Surrogate-model predictions for materials that may not exist (not calculations)

ML-RPBE gives the C2H9Cl2NNiO4 (001) surface (space group P21, no. 4) an energy of hydrogen adsorption with the revised Perdew–Burke–Ernzerhof (RPBE) functional of 0.75 eV. ML-RPBE predicts that the (110) surface of Ru3Ga2 (space group Cmcm) has an energy of nitrogen adsorption with the revised Perdew–Burke–Ernzerhof (RPBE) functional of -0.05 eV. an ML model of the study of adsorption in HSE06 (starting from r²SCAN+rVV10's structures) gives the BeGaSiP3 (110) surface (space group I-42d, no. 122) an energy of adsorption of CO from the Heyd–Scuseria–Ernzerhof (HSE06) functional of -0.57 eV. ML-RPBE predicts that the (100) surface of La2FeAu (space group P21/m) has an energy of chlorine adsorption with the revised Perdew–Burke–Ernzerhof (RPBE) functional of -2.50 eV. ML-RPBE predicts that the (20-1) surface of K4OsSe4 (space group C2/m) has an energy of hydrogen adsorption with the revised Perdew–Burke–Ernzerhof (RPBE) functional of 0.17 eV. an ML model of the study of adsorption in HSE06+D4 (starting from r²SCAN's structures) gives the Nb5N4 (310) surface (space group I4/m, no. 87) a CO adsorption energy (HSE06+D4) of -2.71 eV. ML-RPBE gives the W3PbN (111) surface (space group Pm-3m, no. 221) an energy of hydrogen adsorption with the revised Perdew–Burke–Ernzerhof (RPBE) functional of -0.59 eV. an ML model of the study of adsorption in HSE06 (starting from r²SCAN's structures) predicts that the (110) surface of MgHg2ZnTe4 (space group I-4) has an energy of adsorption of CO from the Heyd–Scuseria–Ernzerhof (HSE06) functional of -0.37 eV. ML-RPBE gives the Y2Pt4AlP3 (001) surface (space group P-4m2, no. 115) an energy of chlorine adsorption with the revised Perdew–Burke–Ernzerhof (RPBE) functional of -1.51 eV. ML-RPBE predicts that the YNiC2 (111) surface (space group Amm2, no. 38) has a CH3 adsorption energy using the revised PBE functional of Hammer, Hansen and Nørskov of -0.09 eV. ML-RPBE predicts that the LaPdGa3 (213) surface (space group I4mm, no. 107) has an energy of hydrogen adsorption with the revised Perdew–Burke–Ernzerhof (RPBE) functional of -0.15 eV. an ML model of the study of adsorption in HSE06 (starting from r²SCAN's structures) gives the Ga8C (100) surface (space group P21/m, no. 11) a DFT-HSE06 adsorption energy of atomic nitrogen of 0.63 eV.